Learned estimates of DFT results for real and hypothetical materials

We ran ML-r²SCAN on Na2SiO2(NH2)2 (P21/c) and found that its εs is 5.52.
When orthorhombic RhTaO4 (Cmc21, No. 36) is calculated with ML-r²SCAN, the εs is 26.8.
We ran ML-r2SCAN+U, with HSE06's ε∞ on monoclinic Ca5V2O10 (P21/c, No. 14) and found that its εs is 11.7.
We ran ML-HSE06 on monoclinic C2B2O7 (P21/m, No. 11) and found that its εs is 4.63.
When monoclinic TlCoF5 (C2/c, No. 15) is calculated with ML-r2SCAN+U+rVV10 and HSE06, the εs is 7.7.
We ran ML-r2SCAN+U and HSE06 on RaRuTeO6 (P312) and found that its εs is 10.6.
We ran ML-r²SCAN on monoclinic AgHg4F10 (C2/m, No. 12) and found that its εs is 10.3.
When monoclinic Tl2W3O10(TeO3)2 (C2/c, No. 15) is calculated with ML-r²SCAN, the εs is 26.7.
When orthorhombic Hf2TiSn3O12 (Cmmm, No. 65) is calculated with ML-r²SCAN, the εs is 23.3.
We ran ML-r2SCAN and r2SCAN+rVV10 on rhombohedral Cu3VTeS3 (R3m, No. 160) and found that its εs is 8.2.
We ran ML-r²SCAN on triclinic NaLiHfUGeO8 (P-1, No. 2) and found that its εs is 13.1.
We ran ML-r2SCAN and r2SCAN+rVV10 on monoclinic Na3LuInAg3I12 (C2, No. 5) and found that its εs is 7.7.
When Na2Ho2B2SO10 (P21/c) is calculated with ML-r²SCAN, the εs is 8.5.
When orthorhombic Cd3SnI2 (Cmce, No. 64) is calculated with ML-r2SCAN+rVV10, the εs is 13.9.
We ran ML-r²SCAN on trigonal YInTeO6 (P-31c, No. 163) and found that its εs is 12.1.
We ran ML-r²SCAN on orthorhombic K(NH3)NH2 (Pnma, No. 62) and found that its εs is 6.42.
We ran ML-r²SCAN on hexagonal Ba4OCl6 (P63mc, No. 186) and found that its εs is 8.0.
We ran ML-r2SCANh on Li2HoYTe4 (P-3m1) and found that its εs is 16.7.
When monoclinic SiSeTe (P21/c, No. 14) is calculated with ML-r2SCAN+rVV10, the εs is 7.7.
When CaSc2VO6 (Cmce) is calculated with ML-r2SCAN+U and HSE06, the εs is 23.5.
When orthorhombic Rb6Sb3Au3Se4S8 (Amm2, No. 38) is calculated with ML-r2SCAN and r2SCAN+rVV10, the εs is 8.2.
We ran ML-r²SCAN on monoclinic Tl3Al3Se2S4 (C2/m, No. 12) and found that its εs is 26.2.
When hexagonal ordered Rb4AuI0.125Br0.875O (P63mc, No. 186) is calculated with ML-r²SCAN, the εs is 8.5.
When orthorhombic Rb2LiVO4 (Cmc21, No. 36) is calculated with ML-r2SCANh, the εs is 7.0.
When rhombohedral SrSnBN3 (R-3m, No. 166) is calculated with ML-r²SCAN, the εs is 14.4.
When triclinic Sr4BeSi3B2O14 (P1, No. 1) is calculated with ML-r²SCAN, the εs is 8.3.
We ran ML-r2SCAN and r2SCAN+rVV10 on rhombohedral Cu3NbTe3Se (R3m, No. 160) and found that its εs is 9.0.
When orthorhombic Bi2FeTaO7 (Imma, No. 74) is calculated with ML-r2SCAN+U and HSE06, the εs is 111.
We ran ML-HSEsol on Cd2SiO4 (Pnma) and found that its εs is 8.2.
When monoclinic Ga4SnPd2O12 (P2/c, No. 13) is calculated with ML-r²SCAN, the εs is 12.3.
When RbSbClF3 (P-1) is calculated with ML-r²SCAN, the εs is 8.8.
We ran ML-r2SCAN+rVV10 on hexagonal ordered Tl2SnSbTe0.5S3.5 (P-6m2, No. 187) and found that its εs is 83.